These calculated values have been blurred a little, so none is exact.

[approximate DFT-r2SCAN] The free energy change per solute atom on segregation from the bulk to grain boundaries for the Pd(Al) alloy at 800 K is -0.29 eV.
The approximate DFT-HSE06 prediction for the energy to transfer the dopant from the Si0.75Ge0.25 interior to the interface of selenium occupying germanium or silicon sites at the interface of silicon grown on (001)-oriented Si0.75Ge0.25 (at a coverage of 1.66 × 10¹⁴ atoms cm⁻²) (remark: the alloy is an ordered stand-in) is about 0.07 eV.
System: substitutional Ga on Ge or Si sites at the Si0.5Ge0.5/Si(110) interface (at a coverage of 0.6 × 10¹⁴ atoms cm⁻²) (remark: the alloy is an ordered stand-in); functional: approximate DFT-r2SCAN; E(impurity at interface) − E(impurity in bulk Si): about -0.2 eV.
The entry for a Mg_Zr center in monoclinic ZrO2 records the approximate DFT-HSE06 metastable E_CBM - E(−1/0) as 3.2 eV.
Evaluating the pair binding energy (energy cost of separating the pair) for neutral pair from neutral constituents for a H_i-Hf_In pair in monoclinic Ga1 In1 O4 Zn1 (P2/m, ordered alloy) with approximate DFT-HSE06 gives -0.21 eV.
For the BaCu2S2 (100)/SrCaGe (001) heterojunction, we find the approximate r2SCAN+rVV10 with HSE06 band edges valence-band offset (BaCu2S2 minus SrCaGe) to be about -1.76 eV.
For a system consisting of diffusion of Ge-site In via Ge vacancies in rutile GeO2 (5- charge state) (remark: The guest and the vacancy have formal charges of one sign, so they may repel, and be kept together only by the definition), the approximate DFT-HSE06 E_mig along [1 -1 0] is 2.87 eV.
The entry for substitutional C on Ge or Si sites at the Si0.75Ge0.25/Si(110) interface (at a coverage of 1.19 × 10¹⁴ atoms cm⁻²) (remark: the alloy is an ordered stand-in) records the approximate DFT-HSE06 partitioning energy (bulk Si0.75Ge0.25 minus bulk Si) as -0.1 eV.
With approximate r2SCAN+rVV10, the W_sep for TiN(001) on TaN-ended TaN(0001) (ε-TaN structure) is about 1.83 J/m^2.
Modelling the BaMg2Bi2 (10-11)/SrMg2Sb2 (10-11) heterojunction with approximate r2SCAN+rVV10 with HSE06 band edges, one finds that the valence-band offset (BaMg2Bi2 minus SrMg2Sb2) is 1.4 eV.
The approximate DFT-r2SCAN functional places the vacancy formation energy (Evf) for diffusion of Al-site Pt via Al vacancies in Al at about 0.8 eV.
